These calculated values have been blurred a little, so none is exact.

For 1L-WTeSe/1L-HfS₂ (remark: this method failed a lab check: barrier for holes), the hole barrier from the lower sheet into the upper expected from approximate r²SCAN+rVV10 with HSE06 band edges is about -1.42 eV.
The approximate DFT-r2SCAN value of the unrelaxed work of separation for crystalline Hf3Zr on amorphous Al2O3 with 7 O/nm² between them (remark: a learned potential made the glass) is about 2.1 J/m².
Applied to MgI2 on HfNCl (remark: this method failed a lab check: barrier for holes), approximate r²SCAN+rVV10 with HSE06 band edges gives the hole barrier from the lower sheet into the upper as about -1.1 eV.
Approximate DFT-r2SCAN puts the lowest energy found relative to the nearest pair (charge +1, 3.35 Å apart) for a defect pair of an oxygen monovacancy and an aluminum-for-germanium substitution in rutile GeO₂ (P4₂/mnm, No. 136) at 0.37 eV.
